Values estimated by a neural network for known or invented materials

Crystal  Symmetry  Case  Method  Remark  Result
Al0.375Ga0.625P/Al0.4375Ga0.5625As0.625P0.375 heterojunction grown on GaAs(110)  -  -  ML-HSE06 + SOC  this method failed a lab check  hole barrier from the first layer into the second -0.2 eV
SrLaCrRuO6  P21  -  ML-DFT (r2SCAN)  -  mean electron effective mass 4 electron masses
Ta2Ni on GaSb(110)  -  -  ML-r²SCAN with HSE06 band edges  this method failed a lab check  electron barrier 0.3 eV
C1b MnPtSb  -  -  ML-DFT (r2SCAN)  -  plasma frequency 5.5 eV
BaCa3Ti4O12  P4/mmm  neutral titanium-site vacancy, at the Ti-rich extreme  ML-DFT (r2SCAN)  -  formation energy 13.9 eV
YAg7Zn5  Imm2  -  ML-DFT (r2SCAN)  -  predicted band gap 0.0 eV
RhRu2O6 (110)  Pbcn  -  ML-DFT (r2SCAN)  -  surface energy 1.5 J/m²
Ce2ZrSe5  Pnma  Se_i diffusion, path: the easiest  ML-r²SCAN on a learned potential's paths  -  migration barrier 0.4 eV
YCu2 on Ge(111)  -  -  ML-r²SCAN with HSE06 band edges  this method failed a lab check  electron barrier 0.3 eV
amorphous Ta–Ni–La (60 at.% Ta, 31 at.% Ni and 9 at.% La)  -  -  ML-DFT (r2SCAN)  a learned potential made the glass  formation energy 0.0 eV/atom
β-Al0.25In0.5Ga1.25O3/β-Sc1.5Ga0.5O3 on β-AlIn0.5Ga0.5O3(−201)  -  -  an ML model of a dielectric-dependent hybrid + SOC  this method failed a lab check  hole barrier from the first layer into the second 0.4 eV
amorphous B-Si-O-N (cation ratio B:Si = 58:42, N/(N+O) = 0.55)  -  -  ML-DFT (r2SCAN)  a learned potential made the glass  static dielectric constant 5.1
Ag2GeBr4  Fdd2  -  ML-r²SCAN+rVV10  -  formation energy -0.5 eV per atom
amorphous Sn55Zn37In8 oxide  -  -  ML-r²SCAN+rVV10  a learned potential made the glass  Young's modulus 118 GPa
HfZr3Zn4Sb4N4  Cm  neutral N vacancy, N-rich  ML-DFT (r2SCAN)  -  formation energy 4.0 eV
GaP0.5Sb0.5/ZnSe heterojunction grown on AlP(001)  -  -  ML-HSE06 + SOC  this method failed a lab check  hole barrier from the first layer into the second 1.4 eV